ML-HSE06 hybrid DFT gives HfS6Sc5SeSn (P63/mmc, no. 194) an estimated electronic band gap of 0.00 eV. ML-HSE06 hybrid DFT predicts that Hf4La5Mg6N4Y (Cmcm, no. 63) has an estimated electronic band gap of 0.00 eV. ML-G0W0 with spin-orbit coupling gives gallium tantalate (C2, no. 5) an estimated electronic band gap of 5.51 eV. ML-DD-r²SCANH with spin-orbit coupling gives As3I5In2Zn4 (Cmm2, no. 35) an estimated electronic band gap of 2.04 eV. ML-HSE06 hybrid DFT gives BPt2Sr (P6222, no. 180) an estimated electronic band gap of 0.00 eV. ML-HSE06 hybrid DFT predicts that Li4In10Te4As3Se4N3 (Cmc21) has an estimated electronic band gap of 1.16 eV. ML-GW (G₀W₀@r²SCAN) gives Be3Nb6Se11 (P-3m1) an estimated electronic band gap of 0.66 eV. ML-HSE06 hybrid DFT gives yttrium antimonide (P-62m, no. 189) an estimated electronic band gap of 0.00 eV.